Provenance: each value below was estimated by a machine-learned model emulating the named method, and none was calculated or measured. Some random noise has been added.

In the case of Ba on Ge's site next to Ru on Ge's site in zinc-blende SiGe (F-43m, an ordered alloy), the binding energy Eb for neutral defects (positive means attraction) from ML-DFT-HSE06 is 1.0 eV.
We report the ML-DFT-r2SCAN dopant segregation energy (best interface site relative to the semiconductor interior, negative if the interface is preferred) for the Ti_i defect at the interface of Si(110) with an overlayer of ScGe (CrB type) (remark: an idealized interface) as -2.15 eV.
The short answer is that the ML-r2SCAN+rVV10 interfacial work of separation for the interface between Ta(110) and baddeleyite-type HfO2(-111) containing magnesium at a coverage of 0.73 ML (remark: this method failed a lab check: a work of adhesion's change between two substrates) is 1.51 J/m2.
ML-DFT-HSE06 | a vacancy whose nearest neighbours include two Sb in α-Ge after capturing one manganese atom in an interstitial position | interstitial trapping energy (energy before capture minus energy after, neutral charge states throughout) | about 2.9 eV
